Crystal; Symmetry; Functional; Plasma frequency [eV]
lutetium monosilicide (LuSi); #62; ML-r2SCAN meta-GGA; 4.02
NbRhP4; C2/m; ML-r2SCAN meta-GGA; 3.05
GdAgSi; #189; ML-r2SCAN meta-GGA; 1.12
CaY3Ga8NiRh; Cm; ML-r2SCAN meta-GGA; 3.25
Ca2Sc3Al7ZnAu4; #63; ML-r2SCAN meta-GGA; 3.15
Sc2NbSb3; #194; ML-r2SCAN meta-GGA; 1.72
BaZr2Ti; #107; ML-r2SCAN meta-GGA; 2.66
LaTiGa3AgPt; #186; ML-r2SCAN meta-GGA; 2.72
Sr6La4Hg10Bi15; #1; ML-r2SCAN+rVV10; 2.21
ScCo2Ge; #194; ML-r2SCAN meta-GGA; 2.76
PbIn7Ga24N32; P-43m; ML-r2SCAN meta-GGA; 1.96
FeRh3Al4; Im-3m; ML-r2SCAN meta-GGA; 4.05
Y2Tc3Ga; #166; ML-r2SCAN meta-GGA; 4.13
Cr3Te2S2; #12; ML-r2SCAN meta-GGA; 1.87
Ho3Pd3Mn; C2/m; ML-r2SCAN meta-GGA; 2.38
Ba2Au5Si; I4mm; ML-r2SCAN meta-GGA; 3.50
La6P2SeSb3; #12; ML-r2SCAN+rVV10; 2.59
Ti6Re3Rh2O28; #162; ML-r2SCAN+rVV10; 0.85
Ba4Al9; #139; ML-r2SCAN meta-GGA; 2.52
MgAg2Ge; #36; ML-r2SCAN meta-GGA; 4.24
MoPd12Au3; #123; ML-r2SCAN meta-GGA; 3.61
Mg3RhAg2; #123; ML-r2SCAN meta-GGA; 6.21
MgNi3Os2Ru2Pt3Rh; #157; ML-r2SCAN meta-GGA; 4.26
Ta4Ni5Sb2Se3; #65; ML-r2SCAN+rVV10; 2.23